| compound | space group | case | method | remark | result |
|---|---|---|---|---|---|
| LaPt<sub>2</sub>Si<sub>2</sub> | P4/nmm, #129 | (001) facet | ML-r2SCAN+rVV10 | - | surface energy per unit area 1.80 J/m² |
| Sr (001) on top of LiNbO<sub>3</sub> (11−20) | - | - | ML-r2SCAN+rVV10 | this method failed a lab check | work of separation (WoS) 1.45 J/m² |
| glassy Zr<sub>0.57</sub>Ga<sub>0.28</sub>Si<sub>0.15</sub>O<sub>1.86</sub> | - | - | ML-r2SCAN with HSE06's shift | a learned potential made the glass; this method failed a lab check | estimated Tauc band gap 5.25 eV |
| Ba (110) on top of SnO<sub>2</sub> (100) | - | - | ML-r2SCAN+rVV10 | this method failed a lab check | work of separation (WoS) 2.67 J/m² |